{"formula": "HfH₂S", "sg": "R3̄m", "xc": "ML-r2SCAN+rVV10", "CBM effective mass [mₑ]": 0.41}
{"formula": "NaNO₃", "sg": "P4₃32", "xc": "ML-r2SCAN+U", "CBM effective mass [mₑ]": 5.9}
{"formula": "Ta₂SiGeSb₂Os₃", "sg": "P1", "xc": "ML-DFT (r2SCAN)", "CBM effective mass [mₑ]": 0.45}
{"formula": "GeSi₃C₄", "sg": "P2₁/c", "xc": "ML-r2SCAN+rVV10", "CBM effective mass [mₑ]": 0.41}
{"formula": "copper titanium oxide Cu₂Ti₃O₈", "sg": "P1̄", "xc": "ML-DFT (r2SCAN)", "CBM effective mass [mₑ]": 5.7}
{"formula": "RbTeF₆", "sg": "R3̄m", "xc": "ML-DFT (r2SCAN)", "CBM effective mass [mₑ]": 2.65}
{"formula": "KNi₂(SeO₄)₂(OH)·H₂O", "sg": "Cm", "xc": "ML-r2SCAN+U", "CBM effective mass [mₑ]": 0.53}
{"formula": "Sr7CuHg3F23", "sg": "P312", "xc": "ML-r2SCAN+rVV10, without spin-orbit coupling, over all directions", "CBM effective mass [mₑ]": 16.1}
{"formula": "MnV2F12", "sg": "P21", "xc": "ML-r2SCAN+U", "CBM effective mass [mₑ]": 18.0}
{"formula": "C11H18O3S2", "sg": "C2", "xc": "ML-r2SCAN+rVV10", "CBM effective mass [mₑ]": 6.0}
{"formula": "lithium silver manganese iodide LiAgMnI₄", "sg": "I4̄", "xc": "ML-r2SCAN+U+rVV10", "CBM effective mass [mₑ]": 1.36}
{"formula": "Re₃O₄Br", "sg": "P2₁/c", "xc": "ML-DFT (r2SCAN)", "CBM effective mass [mₑ]": 6.3}